Properties predicted by machine learning:

| Compound | Method | Remark | Mass density ρ<sub>m</sub> [g/cm3] |
|---|---|---|---|
| Fe<sub>79</sub>B<sub>6</sub>Co<sub>11</sub>Zr<sub>4</sub> metallic glass | ML-DFT-r2SCAN | a learned potential made the glass | 7.6 |
| a-Hf<sub>0.79</sub>B<sub>0.21</sub>O<sub>0.533</sub>N<sub>0.908</sub> | ML-r²SCAN+rVV10 | a learned potential made the glass | 9.1 |
| amorphous Zr53W34Bi13 oxide | ML-r²SCAN+rVV10 | a learned potential made the glass | 6.1 |
| a-Ge<sub>46</sub>Sb<sub>7</sub>Te<sub>47</sub> | ML-r²SCAN+rVV10 | a learned potential made the glass | 5.6 |
| amorphous In51Ge23N15Sn11 oxide | ML-r²SCAN+rVV10 | a learned potential made the glass | 5.9 |
| amorphous Sb37As15Te48 | ML-r²SCAN+rVV10 | a learned potential made the glass | 5.8 |
| amorphous 36.3Sc<sub>2</sub>O<sub>3</sub>–51.9HfO<sub>2</sub>–11.9Nb<sub>2</sub>O<sub>5</sub> (mol%) | ML-r²SCAN+rVV10 | a learned potential made the glass | 6.2 |
| a-Y<sub>0.56</sub>Si<sub>0.44</sub>O<sub>0.807</sub>N<sub>0.609</sub> | ML-r²SCAN+rVV10 | a learned potential made the glass | 4.3 |